Values estimated by a neural network for known or invented materials:

compound, space group, case, functional, remark, result
"Ni-Te-Ge glass (23 at.% Te and 7 at.% Ge, balance Ni)", -, -, ML-r²SCAN+rVV10, a learned potential made the glass, formation energy -0.07 eV/atom
HgMo2O7, Cmc21, (021) surface, ML-DFT (r2SCAN), -, surface energy 0.34 J/m2
"GaAs/InAlAs (In content 37.5%) heterostructure, pseudomorphic on InP(110)", -, -, ML-HSE06 + spin-orbit coupling, this method failed a lab check, electron barrier from the first layer into the second 0.59 eV
(110) Zr3As surface, P4_2/n, -, ML-DFT (PBEsol), -, work function 3.29 eV
"Fe-Zr-P-Mo glass (34 at.% Zr, 12 at.% P and 9 at.% Mo, balance Fe)", -, -, ML-DFT (r2SCAN), a learned potential made the glass, formation energy -0.20 eV/atom
Al32Ge15SnS16, P-4, -, ML-r²SCANh, -, predicted band gap 1.71 eV
RhGe16F31, P1, -, ML-DFT (r2SCAN), -, hole mass 13.0 m_e
Hg2ZnTe3, Cmc2_1, -, ML-DFT (r2SCAN), -, mean lattice thermal conductivity with one isotope of each element at 300 K by the Boltzmann equation in r2SCAN 0.72 W/(m K)
Bi4Ge3O12, I-43d, B on Ge's site, ML-hybrid DFT (HSE06), further charges may be stable, transition level above valence band (0/-1) 0.75 eV
perovskite calcium tin oxide, -, Li_Ca defect, ML-DD-RSH-CAM, further charges may be stable, transition level above valence band (0/-1) 2.05 eV
BaAg2SnTe4, P2_1, -, ML-hybrid DFT (HSE06), -, electronic permittivity 8.6
Ba(IO3)2·H2O, P-1, -, ML-DFT (r2SCAN), without LO-TO splitting, highest zone-center phonon frequency 3755 cm-1